compound & functional & remark & predicted Tauc gap energy E_T [eV] \\
\hline
amorphous In7Te65S28 & ML-r2SCAN with HSE06's shift & a learned potential made the glass; this method failed a lab check & 0.6 \\
amorphous B44Hf30Lu14Ti12 oxide & ML-r2SCAN with HSE06's shift & a learned potential made the glass; this method failed a lab check & 4.4 \\
amorphous Sn–Ga–Ge–As (5 at.% Sn, 3 at.% Ga, 9 at.% Ge and 83 at.% As) & ML-r2SCAN with HSE06's shift & a learned potential made the glass; this method failed a lab check & 0.8 \\
amorphous Zr57Zn22Ta13La8 oxide & ML-r2SCAN with HSE06's shift & a learned potential made the glass; this method failed a lab check & 5.0 \\
amorphous TiWSiOx (Ti:W:Si = 77:19:4) & ML-r2SCAN with HSE06's shift & a learned potential made the glass; this method failed a lab check & 4.0 \\
amorphous ZnMgOx (Zn:Mg = 65:35) & ML-r2SCAN with HSE06's shift & a learned potential made the glass; this method failed a lab check & 2.6 \\
amorphous Zr0.69Ba0.31Ox & ML-r2SCAN with HSE06's shift & a learned potential made the glass; this method failed a lab check & 5.2 \\
amorphous Ta0.41Nb0.36Ti0.16W0.07Ox & ML-r2SCAN with HSE06's shift & a learned potential made the glass; this method failed a lab check & 4.2 \\
amorphous Sn80Li13B7 oxide & ML-r2SCAN with HSE06's shift & a learned potential made the glass; this method failed a lab check & 2.5 \\
amorphous Ti50Ga26Ni24 oxide & ML-r2SCAN with HSE06's shift & a learned potential made the glass; this method failed a lab check & 4.1 \\
amorphous Ge–Te–Se (40 at.% Ge, 54 at.% Te and 6 at.% Se) & ML-r2SCAN with HSE06's shift & a learned potential made the glass; this method failed a lab check & 0.4 \\
amorphous W25As16Se59 & ML-r2SCAN with HSE06's shift & a learned potential made the glass; this method failed a lab check & 1.8 \\
amorphous Sb19Te58Se23 & ML-r2SCAN with HSE06's shift & a learned potential made the glass; this method failed a lab check & 0.6 \\
amorphous Hf76Sr13B11 oxide & ML-r2SCAN with HSE06's shift & a learned potential made the glass; this method failed a lab check & 5.6 \\
amorphous germanium indium oxynitride (Ge0.65In0.35O1.419N0.27) & ML-r2SCAN with HSE06's shift & a learned potential made the glass; this method failed a lab check & 2.9 \\
amorphous Ta65Al22Bi13 oxide & ML-r2SCAN with HSE06's shift & a learned potential made the glass; this method failed a lab check & 4.6 \\
amorphous Ti59Nb28Y13 oxide & ML-r2SCAN with HSE06's shift & a learned potential made the glass; this method failed a lab check & 4.1 \\
amorphous La–Ge–Si–Se (51 at.% La, 28 at.% Ge, 17 at.% Si and 4 at.% Se) & ML-r2SCAN with HSE06's shift & a learned potential made the glass; this method failed a lab check & 2.0 \\
amorphous B0.63Si0.29Hf0.08Ox & ML-r2SCAN with HSE06's shift & a learned potential made the glass; this method failed a lab check & 6.9 \\
amorphous aluminum lanthanum lead oxynitride (Al0.61La0.24Pb0.15O0.884N0.361) & ML-r2SCAN with HSE06's shift & a learned potential made the glass; this method failed a lab check & 3.5 \\
amorphous Ti67Zr33 oxynitride with 50% N & ML-r2SCAN with HSE06's shift & a learned potential made the glass; this method failed a lab check & 2.9 \\
amorphous tin indium gallium oxide (In/(Sn+In+Ga) = 0.24, Ga/(Sn+In+Ga) = 0.15) & ML-r2SCAN with HSE06's shift & a learned potential made the glass; this method failed a lab check & 2.2 \\
amorphous Sr–Ge–Se (19 at.% Sr, 24 at.% Ge and 57 at.% Se) & ML-r2SCAN with HSE06's shift & a learned potential made the glass; this method failed a lab check & 2.0 \\
amorphous Zn62Fe20Ga18 oxide & ML-r2SCAN with HSE06's shift & a learned potential made the glass; this method failed a lab check & 2.8 \\